Approximate values: calculated results with some random noise added.

Approximate r²SCAN predicts the grain boundary segregation free energy for titanium containing dissolved tin at 600 kelvin to be -0.51 eV.
This section concerns the La-Si pair (La_Hf–Si_Hf) in monoclinic HZO (#7, long-range-ordered alloy) (remark: some electrons of La_Hf–Si_Hf(-3) may be the host's own; some electrons of Si_Hf(-2) may be the host's own), whose binding energy for (La_Hf-Si_Hf) (q = -3) from La_Hf (q = -1) + Si_Hf (q = -2) (positive means attraction) in approximate PBE0 is about 0.0 eV.
The valence band offset of the bottom layer with respect to the top layer for an YOI/In2Se3-tet heterobilayer (remark: this method failed a lab check: barrier for holes), according to approximate r2SCAN+rVV10 with HSE06 band edges, is about 1.12 eV.
With exchange and correlation described by approximate r2SCAN+rVV10, the work of separation for Fd-3m YRh2(110) on Pnma YFeO3(100) (remark: this method failed a lab check: work of separation) is 1.91 J/m².
The approximate HSE06 result for the binding energy for p-type limit, EF = Ev (positive means attraction) of the S-vacancy pair (S_C–Va_C) in 4H-silicon carbide (#186) (remark: S_C–v_C(+4) may not be converged) is -1.47 eV.
Entry for vacancy-assisted diffusion of substitutional vanadium on W sites in cubic tungsten (#229, bcc): approximate r²SCAN Qd = about 5.51 eV.
We consider the Ge-vacancy pair (Ge_Si–Va_N) in beta-silicon nitride (#176), for which the approximate r²SCAN double acceptor level (−/2−) above Ev is about 4.0 eV.
Here the grain boundary segregation free energy for Hf in Al at 650 K is given by approximate r²SCAN as about -0.31 eV.
Approximate r2SCAN+rVV10 with HSE06 band edges puts the valence band offset of the bottom layer with respect to the top layer for a LaOBr/MoSTe heterobilayer (remark: this method failed a lab check: barrier for holes) at about 3.4 eV.
Note on SrY2O4(001) covered by NbAs(001) (remark: this method failed a lab check: a barrier's change between two metals on one substrate): barrier height ΦBn with approximate r2SCAN+rVV10 with HSE06 band edges is about 1.50 eV.
Property: unrelaxed Wad; system: crystalline Nb3VC4/amorphous HfO2, interfacial oxygen 2 nm⁻² (remark: a learned potential made the glass); approximate r²SCAN value: about 2.5 J/m².
The approximate PBE0 data give the binding energy for (N_O-Sr_Hf) (q = -2) from N_O (q = 0) + Sr_Hf (q = -2) (positive means attraction) for the N-Sr pair (N_O–Sr_Hf) in orthorhombic hafnium oxide (#29) as about 0.27 eV.
According to approximate HSE06 with spin–orbit coupling, the conduction band offset of the second layer with respect to the first layer for In0.3125Ga0.6875As/In0.4375Ga0.5625As on In0.4375Ga0.5625As(001) equals about 0.07 eV.
